Machine-learning estimates, not calculations

With ML-predicted HSE, we obtain for the F-vacancy pair (F_Te–v_Te) in sphalerite-type cadmium telluride an Eb ((F_Te–v_Te) (q = +1) from F_Te (q = +1) + v_Te (q = 0), positive means attraction) of 0.51 eV.
Calculations on La on Ga's site next to Se on P's site in zinc-blende GaP in F-43m with estimated HSE yield an Eb (EF at the VBM, positive means attraction) of 0.13 eV.
Calculations on interstitial Nb diffusion in cubic CaF2 (calcium fluoride) in Fm-3m, No. 225 (fluorite-type, 1+ charge state) with ML-r²SCAN yield a migration barrier of 1.83 eV.
With ML-estimated HSE, we obtain for the Mg-vacancy pair (Mg_Ga–v_Ga) in wurtzite gallium nitride an Eb ((Mg_Ga–v_Ga) (q = 0) from Mg_Ga (q = -1) + v_Ga (q = +1), positive means attraction) of 0.56 eV.
With estimated HSE, we obtain for the N-Si pair (N_Si–Si_i) in diamond cubic silicon an Eb ((N_Si–Si_i) (q = -1) from N_Si (q = -1) + Si_i (q = 0), positive means attraction) of 3.81 eV.
With estimated HSE, we obtain for the Y-Cu pair (Y_B–Cu_i) in h-boron nitride an Eb ((Y_B–Cu_i) (q = +1) from Y_B (q = 0) + Cu_i (q = +1), positive means attraction) of 1.09 eV.
With ML-estimated r²SCAN, we obtain for Si migration by the interstitial mechanism in InGaZnO4 in P2/m (ordered crystalline, charge 0) a migration barrier of 0.85 eV.
Calculations on the C-Ni pair (C_Al–Ni_i) in alpha-alumina with ML-predicted HSE yield an Eb ((C_Al–Ni_i) (q = -1) from C_Al (q = -1) + Ni_i (q = 0), positive means attraction) of 2.91 eV.
With ML-estimated r²SCAN, we obtain for Y migration by the vacancy mechanism in SnO2 in P42/mnm (rutile, on Sn's site, paired with a vacancy of Sn, charge -5) a migration barrier of 2.78 eV.
With ML-estimated HSE, we obtain for the C-Te pair (C_Ge–Te_Ge) in diamond-cubic germanium an Eb ((C_Ge–Te_Ge) (q = +1) from C_Ge (q = 0) + Te_Ge (q = +2) + e⁻, positive means attraction) of 0.17 eV.
Calculations on the Cd-O pair (Cd_Ga–O_Ga) in monoclinic gallium oxide with ML-HSE (remark: shallow levels aren't counted) yield a trap level Et − Ev (2+/+) of 0.48 eV.
Calculations on the As-Ni pair (As_Ga–Ni_i) in zinc-blende gallium arsenide in F-43m, No. 216 with ML-HSE (remark: shallow levels aren't counted) yield a trap level Et − Ev (2+/+) of 0.39 eV.
Calculations on Zn migration by the interstitial mechanism in In2O3 in Ia-3 (bixbyite, charge 0) with ML-estimated HSE yield a migration barrier of 0.64 eV.
Calculations on the N-Na pair (N_i–Na_i) in monoclinic zirconia in P2_1/c, No. 14 with ML-predicted HSE yield an Eb (EF at the CBM, positive means attraction) of 0.62 eV.
Calculations on the C-Li pair (C_O–Li_Zn) in zincite (zinc oxide) with ML-HSE yield an Eb (EF at midgap, positive means attraction) of 0.76 eV.
Calculations on vanadium (V, which isn't a vacancy) on C's site next to Zn on Si's site in 3C-SiC in F-43m with ML-estimated HSE yield an Eb ((vanadium_C–Zn_Si) (q = +1) from vanadium_C (q = +1) + Zn_Si (q = 0), positive means attraction) of 2.23 eV.
Calculations on the Be-La pair (Be_Si–La_Si) in β-silicon nitride with estimated HSE yield an Eb ((Be_Si–La_Si) (q = -1) from Be_Si (q = -1) + La_Si (q = 0), positive means attraction) of 1.56 eV.
With surrogate HSE, we obtain for Ca on Ti's site next to Nb on Ti's site in anatase TiO2 in I41/amd an Eb ((Ca_Ti–Nb_Ti) (q = +1) from Ca_Ti (q = 0) + Nb_Ti (q = +1), positive means attraction) of 0.07 eV.
Calculations on the Cd-Re pair (Cd_Zr–Re_Hf) in monoclinic HfZrO4 (HZO) in Pc, No. 7 (atomically ordered alloy) with ML-predicted HSE (remark: shallow levels aren't counted) yield a trap level Et − Ev (2+/+) of 0.65 eV.
With ML-estimated HSE, we obtain for the S-Te pair (S_O–Te_O) in orthorhombic HfO2 (hafnium oxide) in Pca2_1, No. 29 (remark: shallow levels aren't counted) a trap level Et − Ev (2+/0) of 2.42 eV.
With estimated HSE, we obtain for the Sr-Li pair (Sr_Si–Li_i) in quartz (silica) in P3_221, No. 154 (remark: shallow levels aren't counted) a trap level Et − Ev (+/0) of 1.55 eV.
Calculations on As on S's site next to Sn on Mo's site in 2H-MoS2 in P63/mmc with ML-HSE (remark: shallow levels aren't counted) yield an acceptor ionization energy (0/-) of 0.2 eV.
With ML-estimated r²SCAN, we obtain for v_Si-mediated C_Si diffusion in orthorhombic TiSi2 (titanium disilicide) in Fddd, No. 70 (C54) a migration barrier of 1.04 eV.
Calculations on interstitial Ta diffusion in cubic Sc2O3 (scandium oxide) in Ia-3, No. 206 (bixbyite, 3+ charge state) with ML-r²SCAN yield a migration barrier of 2.25 eV.
With ML-estimated HSE, we obtain for Fe migration by the interstitial mechanism in WSe2 in P63/mmc (bulk 2H, charge 0) a migration barrier of 1.07 eV.
With ML-r²SCAN, we obtain for Sr migration by the vacancy mechanism in Al in Fm-3m (fcc, on Al's site, paired with a vacancy of Al) a migration barrier of 1.36 eV.
Calculations on Li on In's site next to Sn on In's site in CuAu-I ordered InGaAs2 in P-4m2 (an ordered alloy) with ML-HSE yield an Eb ((Li_In–Sn_In) (q = -1) from Li_In (q = -2) + Sn_In (q = +1), positive means attraction) of 0.53 eV.
Calculations on the Na-Mn pair (Na_Zn–Mn_i) in zinc-blende ZnS with surrogate HSE yield an Eb ((Na_Zn–Mn_i) (q = -1) from Na_Zn (q = -1) + Mn_i (q = 0), positive means attraction) of 0.28 eV.
With ML-HSE, we obtain for the Al-P pair (Al_Zn–P_Te) in cubic ZnTe (zinc telluride) in F-43m, No. 216 an Eb ((Al_Zn–P_Te) (q = 0) from Al_Zn (q = +1) + P_Te (q = -1), positive means attraction) of 0.67 eV.
Calculations on the S-Ni pair (S_O–Ni_i) in A-type lanthanum oxide with ML-HSE yield an Eb (neutral pair from neutral constituents, positive means attraction) of 0.56 eV.
Calculations on v_Ti-mediated Lu_Ti diffusion in cubic TiN (titanium nitride) in Fm-3m, No. 225 (rock-salt) with ML-estimated r²SCAN yield a migration barrier of 4.39 eV.
Calculations on v_Ta-mediated O_Ta diffusion in cubic Ta (tantalum) in Im-3m, No. 229 (bcc) with estimated r²SCAN yield a migration barrier of 1.21 eV.